ML-r²SCAN with HSE06's shift gives a-Si0.82B0.18OxNy (N/(N+O) = 0.33) (remark: a learned potential made the glass; this method failed a lab check) a predicted Tauc gap of 5.4 eV.
ML-r²SCAN with HSE06's shift gives a-Ge29N46Se7Te18 (remark: a learned potential made the glass; this method failed a lab check) a predicted Tauc gap of 1.8 eV.
ML-r²SCAN with HSE06's shift predicts that a-As18Se68Te14 (remark: a learned potential made the glass; this method failed a lab check) has a predicted Tauc gap of 1.2 eV.
ML-r²SCAN with HSE06's shift predicts that amorphous Si63Sc19Bi18 oxide (remark: a learned potential made the glass; this method failed a lab check) has a predicted Tauc gap of 5.0 eV.
ML-r²SCAN with HSE06's shift predicts that a-La0.65Ta0.27Zr0.05Te0.03O1.81 (remark: a learned potential made the glass; this method failed a lab check) has a predicted Tauc gap of 4.9 eV.
ML-r²SCAN with HSE06's shift gives amorphous Sb49Se10S29Te12 (remark: a learned potential made the glass; this method failed a lab check) a predicted Tauc gap of 0.8 eV.
ML-r²SCAN with HSE06's shift gives a-Ge5Sb29Se37Te29 (remark: a learned potential made the glass; this method failed a lab check) a predicted Tauc gap of 1.0 eV.
ML-r²SCAN with HSE06's shift predicts that a-K0.45Si0.32Hf0.16P0.07O1.36 (remark: a learned potential made the glass; this method failed a lab check) has a predicted Tauc gap of 5.8 eV.
ML-r²SCAN with HSE06's shift gives a-As8Te92 (remark: a learned potential made the glass; this method failed a lab check) a predicted Tauc gap of 0.5 eV.
ML-r²SCAN with HSE06's shift gives a-Hf0.8Mg0.2O1.8 (remark: a learned potential made the glass; this method failed a lab check) a predicted Tauc gap of 5.6 eV.
ML-r²SCAN with HSE06's shift gives a-Hf0.87B0.13O1.935 (remark: a learned potential made the glass; this method failed a lab check) a predicted Tauc gap of 5.5 eV.
ML-r²SCAN with HSE06's shift predicts that In93Zn7 metallic glass (remark: a learned potential made the glass; this method failed a lab check) has a predicted Tauc gap of 1.1 eV.
ML-r²SCAN with HSE06's shift gives a-Ba0.54In0.28Ge0.18O1.32 (remark: a learned potential made the glass; this method failed a lab check) a predicted Tauc gap of 3.4 eV.
ML-r²SCAN with HSE06's shift gives amorphous Al72Ca20P8 oxide (remark: a learned potential made the glass; this method failed a lab check) a predicted Tauc gap of 5.8 eV.
ML-r²SCAN with HSE06's shift gives a-La0.5Si0.5OxNy (N/(N+O) = 0.65) (remark: a learned potential made the glass; this method failed a lab check) a predicted Tauc gap of 3.5 eV.
ML-r²SCAN with HSE06's shift predicts that a-Hf0.51Si0.49OxNy (N/(N+O) = 0.2) (remark: a learned potential made the glass; this method failed a lab check) has a predicted Tauc gap of 4.5 eV.